Estimated by a model fitted to DFT

{"compound": "Au(100) [Fm-3m] on top of Fe3O4(100) [Fd-3m]", "method": "ML-predicted r2SCAN+rVV10", "work of separation [J/m²]": 1.85}
{"compound": "CsPbBr3(010) [Pnma] on top of Rb2PtS2(001) [Immm]", "method": "ML-predicted r2SCAN+rVV10", "work of separation [J/m²]": 0.52}
{"compound": "Be(10-10) [P63/mmc] on top of ZnV2O6(10-1) [C2/m]", "method": "ML-predicted r2SCAN+rVV10", "remark": "this method failed a lab check: work of separation", "work of separation [J/m²]": 2.11}
{"compound": "Pm-3m TbZn(110) on P63/mmc Na3As(0001)", "method": "ML-predicted r2SCAN+rVV10", "remark": "this method failed a lab check: work of separation", "work of separation [J/m²]": 0.84}